To the reader: each result here is what a machine-learned model estimates the named functional would give, not a calculation or measurement. Some random noise has been added.

Based on surrogate HSE06, the pairing energy (isolated neutral defects minus neutral pair, positive if bound) for the 1NN complex of the Na_i defect with the Ta-on-Ge substitution in SiGe, ordered as zinc blende (the real alloy is random) is estimated at about 0.7 eV.
For the Mg_Si substitutional defect at the interface of amorphous Nb2O5 on Si(001) (remark: an idealized interface; a learned potential made the glass), the dopant segregation energy expected from surrogate r2SCAN is -3.1 eV.
According to surrogate r2SCAN, the segregation energy (dopant energy at the best interface site minus that inside the semiconductor) for one Ru atom in an interstitial position in the interfacial region of Ta2Si/SiGe(001) (remark: an idealized interface) equals -2.23 eV.
In the case of the nearest-neighbour pair of the H-on-O substitution and Y substituting for Sc in bixbyite Sc2O3, the pair stabilization energy (energy saved by combining two neutral defects into a neutral complex) from surrogate HSE06 is 0.4 eV.
Here the best-site segregation energy (interface minus semiconductor interior) for the BaGe/Si(111) heterointerface hosting Mn at an interstitial site (remark: an idealized interface) is given by surrogate r2SCAN as -0.68 eV.
For reference, the surrogate r2SCAN interfacial segregation energy for C on a host lattice site at the boundary between Ge(001) and a film of FeGe (FeSi type) (remark: an idealized interface) is -1.2 eV.
Question: For silicon with a single Sc atom replacing Si sitting right next to one Al atom in an interstitial position (remark: all defects neutral), what is the defect-pair binding energy in surrogate HSE06? Answer: 2.4 eV.
With surrogate r2SCAN, the segregation energy for the Cl interstitial at an interface site in the amorphous Al0.9Mg0.1O1.45/SiGe(001) stack (remark: an idealized interface; a learned potential made the glass) is -2.94 eV.
Surrogate r2SCAN predicts the work of separation (relaxed separated slabs minus the joined interface, per unit area, with the impurity on its preferred side) for the interface between Mo(110) and LaOCl(001) (matlockite structure) containing S at 8.3 atoms per nm² (remark: not checked against measurements) to be 0.1 J/m².
Surrogate r2SCAN puts the interface segregation energy (lowest-energy interface site minus semiconductor bulk site) for Al substituting for Si where NiSi2 meets SiGe(001) (remark: an idealized interface) at about -1.2 eV.
Method: surrogate r2SCAN; property: best-site segregation energy (interface minus semiconductor interior); structure: interstitial Pt at the buried interface of CoSi2-covered Si(111) (remark: an idealized interface); value: about -1.09 eV.
Density functional theory with surrogate HSE06 puts the trap binding energy (last interstitial only, all species neutral, positive if trapped) for an extra Cr atom between lattice sites bound to a dopant-vacancy complex of composition Bi2V in Si (Fd-3m) at 1.76 eV.
The predicted segregation energy (minimum dopant energy over interface sites minus its energy within the semiconductor) for Be substituting for Si at the interface of V2Ga5 on SiGe(001) (remark: an idealized interface), using surrogate r2SCAN, is -0.4 eV.
Note that the surrogate r2SCAN+rVV10 work of separation (relaxed separated slabs minus the joined interface, per unit area, with the impurity on its preferred side) for PdCoO2(01-12) (delafossite structure) covered first with 3.5e14 P atoms per square centimetre and then with Fe(110) (remark: this method has passed no lab check, and failed one on pairs that react) is 2.4 J/m².
For reference, the surrogate HSE06 binding energy (neutral pair relative to its separate neutral parts, positive if bound) for S substituting for Ge next to N at an interstitial site in SiGe (F-43m) is 2.3 eV.
For the relaxed separation work of an overlayer of Cu(001) on C-ended tungsten carbide-type WC(0001) with 1.3e15 atoms/cm² of Si at the buried interface (remark: this method has passed no lab check, and failed one on pairs that react), surrogate r2SCAN+rVV10 yields about 2.9 J/m2.
What does surrogate HSE06 give for the binding energy (neutral pair relative to its separate neutral parts, positive if bound) of one Ba atom in place of a host Si atom paired with interstitial Na at nearest-neighbour distance in HfSiO4 (I41/amd)? 7.0 eV.
For the nearest-neighbour pair of Si substituting for O and interstitial Cl in bixbyite In2O3, the pair stabilization energy (energy saved by combining two neutral defects into a neutral complex) expected from surrogate HSE06 is about 3.3 eV.
